Rough figures, taken from calculations and perturbed at random

theta-Al2O3 (C2/m), Si on Al's site next to a vacancy of O
functional: approximate DFT-HSE06
remark: Si_Al–v_O(-4) can rearrange into a lower defect; some electrons of Si_Al–v_O(-4) may be the host's own; Si_Al–v_O(-4) may not be converged
E_bind for (Si_Al–V_O)[4−] from Si_Al[−] + V_O[−] + 2 e⁻ (energy released on pairing): 1.11 eV

m-hafnia, N at the O position adjacent to Nb at the Hf position
functional: approximate DFT-HSE06
E_bind for (N_O–Nb_Hf)[3+] from N_O[2+] + Nb_Hf[+] (energy released on pairing): -0.89 eV

alpha-gallium(III) nitride, B at the Ga position adjacent to Zn at the Ga position
functional: approximate DFT-HSE06
E_bind for neutral defects (energy released on pairing): 0.61 eV

tetragonal STO, F at the O position adjacent to H in an interstitial position
functional: approximate DFT-HSE06
remark: sensitive to the host's soft mode; the perfect host can distort, which the reference lacks
E_bind for (F_O–H_i)[2+] from F_O[+] + H_i[+] (energy released on pairing): -0.13 eV

diamond cubic silicon (Fd-3m), Se substitutional adjacent to N in an interstitial position
functional: approximate DFT-HSE06
E_bind for (Se_Si–N_i)[+] from Se_Si[+] + N_i[0] (energy released on pairing): 2.09 eV

Si2N2O (Cmc21), B on Si's site next to N on O's site
functional: approximate DFT-HSE06
E_bind for (B_Si–N_O)[−] from B_Si[−] + N_O[0] (energy released on pairing): 0.6 eV

monoclinic zirconium dioxide (P21/c), Nb at the Zr position adjacent to F in an interstitial position
functional: approximate DFT-HSE06
remark: Nb_Zr–F_i can rearrange into a lower defect; F_i can rearrange into a lower defect
E_bind for (Nb_Zr–F_i)[2−] from Nb_Zr[−] + F_i[−] (energy released on pairing): -0.07 eV

α-quartz SiO2 (P3221), C on Si's site next to interstitial Cu
functional: approximate DFT-HSE06
remark: the host may rearrange around C_Si–Cu_i(-1); C_Si–Cu_i can rearrange into a lower defect; the host may rearrange around Cu_i(-1)
E_bind for (C_Si–Cu_i)[−] from C_Si[0] + Cu_i[−] (energy released on pairing): 2.38 eV